CaGeSiO5 [C2/c], Al(Ge) by ML-HSE06 hybrid DFT (remark: further charges may be stable) -> acceptor ionization energy (0/1−) 1.00 eV
Ge0.8Hf0.2O2 deposited on 1L MoS2 by ML-r2SCAN with hybrid band edges (remark: a learned potential made the glass; this method failed a lab check) -> conduction band discontinuity (barrier for electrons) 1.01 eV
La2AuIn9Se6 [P1] by ML-DFT (PBEsol) -> enthalpy of formation -0.70 eV atom⁻¹
YC2/Ga2AsSb(001) by ML-r2SCAN meta-GGA -> areal energy density of the interface -0.27 J/m²
Ta2Si4Se15 [C2/c] by ML-r2SCAN+rVV10, without spin-orbit coupling, averaged at 300 K, over all directions -> ⟨m_h*⟩ 3.8 m0
interface between Ni(001) and SrO-ended SrTiO3(001) (cubic perovskite structure) by ML-r2SCAN+rVV10 with HSE06 band edges -> n-SBH 0.80 eV
ZrGe2/InP(110) by ML-r2SCAN meta-GGA -> areal energy density of the interface 0.33 J/m²
InAsSb (Sb content 18.75%)/In0.6875Al0.3125As0.0625P0.9375 interface, coherently strained to (001)-oriented InAs by ML-HSE06+SOC (remark: this method failed a lab check) -> conduction band offset ΔE_c (positive if lower in InAs0.8125Sb0.1875) 0.73 eV
Sc2Sr3O6 [R-3c] by ML-r2SCAN+U+rVV10 -> modulus of rigidity (G) 63 GPa
trigonal Si3N4(10-10)/tetragonal CuInSe2(101) heterointerface by ML-r2SCAN+rVV10 with HSE06 band edges -> valence band offset ΔE_v (positive if lower in CuInSe2) -1.48 eV
Bi6H27C32N5 [P-1] by ML-r2SCAN+rVV10 -> hole effective mass m_p* 1.85 m0
Fm-3m Al(110) on R-3m RbLuS2(0001), fit 2 by ML-r2SCAN+rVV10 with HSE06 band edges (remark: this method failed a lab check) -> n-SBH 3.00 eV
interface between Ag(001) and Ti-ended CaTiO3(010) (orthorhombic perovskite structure) by ML-r2SCAN+rVV10 with HSE06 band edges -> n-SBH 0.34 eV
Ni2Zr2Ge3 [Cmcm] by ML-r2SCAN meta-GGA -> bulk modulus B 154 GPa
Ag3Sm2CsSe5 [Cmcm] by ML-HSE06 hybrid DFT (remark: 4f levels left out) -> predicted band gap E_g 2.04 eV
CsVP2O8 [P-31m] by ML-HSE06 hybrid DFT -> electronic contribution to the dielectric constant 3.28
Mg2YGe [P4/mmm], (102) face by ML-r2SCAN meta-GGA -> work function Φ 3.56 eV
P21/c ZrO2(110) on P-6m2 TaN(10-11), fit 3 by ML-r2SCAN+rVV10 (remark: this method failed a lab check) -> ideal work of separation (W_sep) 3.05 J/m²
amorphous Se-Te-Al (30 at.% Te and 19 at.% Al, balance Se) by ML-r2SCAN+rVV10 (remark: a learned potential made the glass) -> Young modulus 21.7 GPa
AlP0.75Sb0.25/Al0.6875Ga0.3125As0.6875P0.3125 on GaAs(001) by ML-HSE06+SOC (remark: this method failed a lab check) -> conduction band offset ΔE_c (positive if lower in AlP0.75Sb0.25) 0.25 eV
GaSb/InAlAs (In content 81.25%) interface, coherently strained to (110)-oriented InAs by ML-HSE06+SOC (remark: this method failed a lab check) -> valence band offset ΔE_v (positive if lower in In0.8125Al0.1875As) 0.70 eV
AlCuRb2P2 [Ibam], (010) face by ML-r2SCAN+rVV10 -> surface energy per unit area 0.22 J/m²
Sc3CoAs2 [Pnma] by ML-r2SCAN meta-GGA -> bare plasma frequency ω_pl 1.11 eV
Sc6Pd2Se3S [I4mm] by ML-r2SCAN meta-GGA -> bare plasma frequency ω_pl 2.79 eV
HgCdTe (Hg content 68.75%)/HgMgTe (Hg content 43.75%) interface, coherently strained to (001)-oriented CdTe by ML-HSE06+SOC (remark: this method failed a lab check) -> valence band offset ΔE_v (positive if lower in Hg0.4375Mg0.5625Te) 0.45 eV
GaAs/GaAs0.9375Sb0.0625 on ZnS0.0625Se0.9375(001) by ML-HSE06+SOC (remark: this method failed a lab check) -> valence band offset ΔE_v (positive if lower in GaAs0.9375Sb0.0625) -0.13 eV
KCa2O3 [P-1] by ML-r2SCAN meta-GGA -> bulk modulus B 71 GPa
β-Al1.25In0.25Ga0.5O3/β-(Al0.25Ga0.75)2O3 interface, coherently strained to (010)-oriented β-Al0.75In0.25GaO3 by an ML model of a dielectric-dependent hybrid+SOC (remark: this method failed a lab check) -> conduction band offset ΔE_c (positive if lower in β-Al1.25In0.25Ga0.5O3) -0.26 eV
YSmRbCsS4 [Pmma], Zr(Y) by ML-HSE06 hybrid DFT (remark: further charges may be stable; 4f levels left out) -> trap level E_t − E_v (1+/0) 2.57 eV
ZnMnSr2O2S2 [P3m1], one manganese and one zinc atom with their lattice sites swapped, charge: 0 by ML-r2SCAN meta-GGA -> formation energy of a close antisite pair 0.58 eV
anti-bixbyite magnesium nitride, Si(N), at the chemical potential limit most favorable to the defect by ML-r2SCAN with HSE06 band edges (remark: further charges may be stable) -> energy of defect formation with the Fermi level at the gap centre 4.05 eV
amorphous Ge23As11S66 by ML-r2SCAN+D3 (remark: a learned potential made the glass) -> predicted gap without tail states 2.38 eV